Compound & Space group & System & Functional & Remark & Result \\
\hline
amorphous In48Sn27Zn25 oxide & - & - & ML-r2SCAN+rVV10 & a learned potential made the glass & formation energy -1.7 eV/atom \\
β-(Al$_x$Ga$_{1-x}$)$_2$O$_3$ (x = 0.625)–β-Al$_x$In$_{1-x}$GaO$_3$ (x = 0.5) heterointerface grown on β-AlGaO$_3$(001) & - & - & an ML model of a dielectric-dependent hybrid+SOC & this method failed a lab check & hole barrier from the first layer into the second -0.5 eV \\
Fe3Pt on Si(001) & - & - & ML-r2SCAN with HSE06 band edges & this method failed a lab check & electron barrier 0.6 eV \\
Sb$_3$OSe$_3$ & P6$_3$/m & (11-20) surface & ML-r2SCAN meta-GGA & - & surface energy 0.1 J/m2 \\
Cu with Tl in solid solution (400 K) & - & - & ML-r2SCAN meta-GGA & - & free energy of segregation to grain boundaries -0.8 eV \\
AlTaO4 & C2/m & interstitial Ta & ML-HSE06 hybrid DFT & further charges may be stable & transition level above valence band (0/-1) 5.1 eV \\
Mo$_5$Si$_3$ & I4/mcm & (112) surface & ML-DFT (PBEsol) & - & work function 4.2 eV \\
In$_{0.25}$Al$_{0.4375}$Ga$_{0.3125}$N–Al$_x$In$_{1-x}$N (x = 0.75) heterointerface grown on Al$_{0.1875}$Ga$_{0.8125}$N(0001) & - & - & ML-HSE06+SOC & this method failed a lab check & electron barrier from the first layer into the second 0.3 eV \\
a-Ta$_{19.8}$Nb$_{6.5}$Y$_{3.2}$O$_{70.5}$ & - & - & ML-r2SCAN+rVV10 & a learned potential made the glass & formation energy -3.1 eV/atom \\
GaAs$_{1-x}$P$_x$ (x = 0.375)–GaAs$_{1-x}$P$_x$ (x = 0.125) heterointerface grown on AlAs(001) & - & - & ML-HSE06+SOC & this method failed a lab check & electron barrier from the first layer into the second -0.1 eV \\
Si$_{1-x}$Ge$_x$ (x = 0.9375)–Ge heterointerface grown on Si$_{0.6875}$Ge$_{0.3125}$(001) & - & - & ML-HSE06+SOC & this method failed a lab check & electron barrier from the first layer into the second 0.0 eV \\
schuetteite (Hg$_3$O$_2$(SO$_4$)) & P3$_1$21 & (10-10) surface, from the bulk band edges & ML-r2SCAN meta-GGA & - & ionization potential 7.0 eV \\
β-(Al$_x$In$_{1-x}$)$_2$O$_3$ (x = 0.75)–β-Al$_{1.25}$In$_{0.5}$Ga$_{0.25}$O$_3$ heterointerface grown on β-Ga$_2$O$_3$(−201) & - & - & an ML model of a dielectric-dependent hybrid+SOC & this method failed a lab check & electron barrier from the first layer into the second -0.4 eV \\
Rh$_2$Sn on a ZnS(110) substrate & - & - & ML-r2SCAN meta-GGA & - & interface energy 1.1 J/m² \\
CaSnO3/NaNbO3 on NdGaO3(001) & - & - & an ML model of a dielectric-dependent hybrid+SOC & this method failed a lab check & hole barrier from the first layer into the second -0.6 eV \\
Sr$_2$IrNTe & P4/mmm & - & ML-HSE06 hybrid DFT & - & predicted band gap 0.0 eV \\
Cu(111) on ReB2(10−10) (rhenium diboride structure) & - & - & ML-r2SCAN+rVV10 & this method failed a lab check & work of separation 3.9 J/m² \\
stack of two Ti$_5$P$_2$Te$_4$ monolayers & - & - & ML-r2SCAN+rVV10 & this method failed a lab check & work of separation 0.38 J/m² \\
amorphous germanium-tellurium-selenium (14 at.% Ge, 37 at.% Te and 49 at.% Se) & - & - & ML-r2SCAN+rVV10 & a learned potential made the glass & density 4.9 g/cm³ \\
NbGa$_3$(001) [I4/mmm]/BAs(111)B [F-43m] stack & - & - & ML-r2SCAN+rVV10 with HSE06 band edges & this method failed a lab check & electron barrier 1.4 eV \\
Rb5Mg3TeSb3O16 & P1 & neutral O vacancy, O-rich & ML-r2SCAN meta-GGA & - & formation energy 2.3 eV \\
AuInTe$_2$ & Pccm & - & ML-r2SCAN+rVV10 & - & formation energy -0.3 eV/atom \\
Si$_3$Ta$_4$O$_{12}$ & I-43d & Si_Ta + Ta_Si antisite pair, charge: 0 & ML-r2SCAN meta-GGA & - & energy to exchange two nearby atoms 3.3 eV \\
amorphous hafnium-antimony-tellurium-selenium (36 at.% Hf, 16 at.% Sb, 18 at.% Te and 30 at.% Se) & - & - & ML-r2SCAN with HSE06's shift & a learned potential made the glass; this method failed a lab check & predicted Tauc gap 1.7 eV \\